Estimates for ideal, clean interfaces

We ran ML-predicted r²SCAN+rVV10 on Imm2 Cu2SnTe3(101) on P63/mcm Ti5Si3(0001) and found that its work of separation is 2.51 J/m².